| crystal | space group | system | functional | remark | acceptor ionization energy (−/0) [eV] |
|---|---|---|---|---|---|
| RbCdF3 | Pnma | In on Cd's site | ML-HSE06 hybrid DFT | further charges may be stable | 5.32 |
| Ba$_2$LaSbO$_6$ | R$\bar{3}$, No. 148 | B$_{O}$ defect | ML-HSE06 hybrid DFT | further charges may be stable | 3.57 |
| LaCu$_3$S$_3$ | R$\bar{3}$, No. 148 | O$_{S}$ defect | ML-r²SCAN with HSE06 band edges | further charges may be stable | 2.18 |
| Bi$_2$Ti$_2$O$_7$ (bismuth pyrotitanate) | C2/m, No. 12 | N$_{O}$ defect | ML-HSE06 hybrid DFT | further charges may be stable | 0.88 |
| Ba$_3$Cr$_2$O$_9$ | P6$_3$/mmc, No. 194 | C$_{O}$ defect | ML-r²SCAN with HSE06 band edges | further charges may be stable | 2.60 |
| Cd$_2$(BO$_3$)F | Pnma, No. 62 | Al$_{B}$ defect | ML-HSE06 hybrid DFT | further charges may be stable | 3.61 |
| BeAs$_2$ | C2/c, No. 15 | O$_{As}$ defect | ML-DD-RSH-CAM | further charges may be stable | 0.35 |
| Zn$_3$BeTe$_4$ | P$\bar{4}$3m, No. 215 | Cr$_{Zn}$ defect | ML-r²SCAN+rVV10 with HSE06 band edges | further charges may be stable | 1.35 |